Rough figures, taken from calculations and perturbed at random.

What does approximate HSE give for the binding energy (neutral pair from neutral constituents, > 0 is attractive) of the H–C complex (H_i–C_N) in wurtzite aluminium nitride (P6_3mc, #186)? about 4.38 eV.
The predicted binding energy (neutral pair from neutral constituents, > 0 is attractive) for Ga on Hf's site next to N on O's site in HfZrO4 (Pc, an ordered alloy), using approximate HSE, is 1.66 eV.
Approximate HSE | the vacancy–Ga complex (VO–GaZn) in wurtzite zinc monoxide | binding energy (neutral pair from neutral constituents, > 0 is attractive) | -0.2 eV
For the H–N complex (H_i–N_O) in rutile tin(IV) oxide (P4_2/mnm, #136), we find the approximate HSE binding energy (neutral pair from neutral constituents, > 0 is attractive) to be about 2.24 eV.
In the case of Ti on Si's site next to interstitial C in 4H-SiC (P63mc), the binding energy (neutral pair from neutral constituents, > 0 is attractive) from approximate HSE is 2.14 eV.
Method: approximate HSE; property: binding energy (neutral pair from neutral constituents, > 0 is attractive); structure: the vacancy–Mg complex (VIn–MgZn) in indium gallium zinc oxide (InGaZnO4) (P2/m, #10, an ordered alloy) (remark: the host may rearrange around Mg_Zn–v_In(0); Mg_Zn–v_In can rearrange into a lower defect; the host may rearrange around v_In(0)); value: about 0.28 eV.
Using approximate HSE, we find that the binding energy (neutral pair from neutral constituents, > 0 is attractive) for the Si–Be complex (SiGa–BeGa) in wurtzite gallium mononitride (P6_3mc, #186) is 3.47 eV.
Approximate HSE predicts the binding energy (neutral pair from neutral constituents, > 0 is attractive) for the In–Cl complex (InCd–ClTe) in sphalerite-type cadmium(II) telluride to be about 0.31 eV.
Note that the approximate HSE binding energy (neutral pair from neutral constituents, > 0 is attractive) for the vacancy–P complex (VHf–PSi) in hafnon (hafnium(IV) silicate) (remark: P_Si–v_Hf can rearrange into a lower defect) is 6.0 eV.
[approximate HSE] The binding energy (neutral pair from neutral constituents, > 0 is attractive) for the vacancy–B complex (VSi–BSi) in 4H-carborundum (remark: B_Si–v_Si(0) can rearrange into a lower defect; B_Si–v_Si can rearrange into a lower defect; v_Si can rearrange into a lower defect) is about 0.32 eV.
For the vacancy–N complex (VAl–NO) in rhombohedral perovskite lanthanum aluminum oxide, the approximate HSE binding energy (neutral pair from neutral constituents, > 0 is attractive) is 4.1 eV.
